Estimates for ideal, clean interfaces

According to ML-predicted r²SCAN+rVV10, the VTc(110)/Au(111) interface has a work of separation of 3.4 J/m². According to ML-predicted r²SCAN+rVV10, the PdTe(0001)/Rb₂SnCl₆(111) interface (remark: this method failed a lab check: work of separation) has a work of separation of 0.2 J/m². According to ML-predicted r²SCAN+rVV10, the Mo₂C(101)/SnS₂(0001) interface (remark: this method failed a lab check: work of separation) has a work of separation of 2.8 J/m². According to ML-predicted r²SCAN+rVV10, the LaCu₂(0001)/Cu₆Sn₅(001) interface has a work of separation of 2.5 J/m². At the ML-predicted r²SCAN+rVV10 level, the Ti₂N(110)/Fe₃Al(100) interface shows a work of separation of 4.5 J/m². At the ML-predicted r²SCAN+rVV10 level, the ScGe₂(010)/MgCN₂(011̄2) interface (remark: this method failed a lab check: work of separation) shows a work of separation of 0.9 J/m². According to ML-predicted r²SCAN+rVV10, the Y₂C(0001)/SrPd₅(0001) interface has a work of separation of 3.9 J/m². According to ML-predicted r²SCAN+rVV10, the Pb(100)/Ti₃AlN(110) interface has a work of separation of 2.6 J/m². At the ML-predicted r²SCAN+rVV10 level, the TaGe₂(101̄0)/V₃Sb(110) interface shows a work of separation of 5.3 J/m². According to ML-predicted r²SCAN+rVV10, the MgMoN₂(0001)/Na₃P(101̄0) interface has a work of separation of 1.4 J/m². According to ML-predicted r²SCAN+rVV10, the CuAl₂(110)/CoSi(110) interface has a work of separation of 2.8 J/m². According to ML-predicted r²SCAN+rVV10, the AuSn(101̄1)/Cu₃Al(100) interface has a work of separation of 2.1 J/m². According to ML-predicted r²SCAN+rVV10, the RbTbSe₂(101̄1)/hexagonal GaN(101̄0) interface has a work of separation of 0.6 J/m². At the ML-predicted r²SCAN+rVV10 level, P4/mmm CoPt(100) on I4/m Zr5Te4(110) shows a work of separation of 2.5 J/m². At the ML-predicted r²SCAN+rVV10 level, the BaPd(010)/AgI(110) interface (remark: this method failed a lab check: work of separation) shows a work of separation of 1.1 J/m². According to ML-predicted r²SCAN+rVV10, the ZrGe₂(001)/Zr(101̄1) interface has a work of separation of 3.7 J/m². According to ML-predicted r²SCAN+rVV10, the TiSe(101̄0)/Ti₅Si₄(001) interface has a work of separation of 2.6 J/m². According to ML-predicted r²SCAN+rVV10, Sr(001) on MgF2(100) (rutile structure) (remark: this method failed a lab check: a work of adhesion's change between two substrates) has a work of separation of 0.4 J/m². At the ML-predicted r²SCAN+rVV10 level, P63/mmc Co(10-11) on Pnma BaCl2(001) (remark: this method failed a lab check: work of separation) shows a work of separation of 0.7 J/m². At the ML-predicted r²SCAN+rVV10 level, the Rh₂O₃(001)/CaGeN₂(001) interface shows a work of separation of 2.7 J/m². According to ML-predicted r²SCAN+rVV10, the hexagonal Co(0001)/WN(101̄2) interface has a work of separation of 4.3 J/m². According to ML-predicted r²SCAN+rVV10, the YPt₂(110)/CoPt(101) interface has a work of separation of 3.2 J/m². At the ML-predicted r²SCAN+rVV10 level, the ZrSi(010)/LaRu₂(110) interface shows a work of separation of 3.6 J/m². At the ML-predicted r²SCAN+rVV10 level, P63mc ZnO(0001)B on Fd-3m C(111) shows a work of separation of 3.9 J/m². At the ML-predicted r²SCAN+rVV10 level, the YSi(111)/LaSF(001) interface (remark: this method failed a lab check: work of separation) shows a work of separation of 1 J/m². According to ML-predicted r²SCAN+rVV10, P6422 TaSi2(10-10) on P-3m1 Ho2O2Se(0001) (remark: this method failed a lab check: work of separation) has a work of separation of 1.7 J/m². According to ML-predicted r²SCAN+rVV10, the V₃Ge(100)/Pd₂Ge(101̄0) interface has a work of separation of 3.8 J/m². At the ML-predicted r²SCAN+rVV10 level, the NbIr(110)/Bi₂In₄S₉(100) interface (remark: this method failed a lab check: work of separation) shows a work of separation of 2 J/m². At the ML-predicted r²SCAN+rVV10 level, Im-3m V(110) on Fddd TiGe2(001) shows a work of separation of 4.6 J/m². According to ML-predicted r²SCAN+rVV10, the PtSn(101̄0)/Li₃P(0001) interface (remark: this method failed a lab check: work of separation) has a work of separation of 1 J/m². According to ML-predicted r²SCAN+rVV10, the BaSi₂O₅(100)/TlSbTe₂(0001) interface has a work of separation of 0.6 J/m². At the ML-predicted r²SCAN+rVV10 level, the LiO(0001)/hexagonal GaN(101̄0) interface shows a work of separation of 1.4 J/m².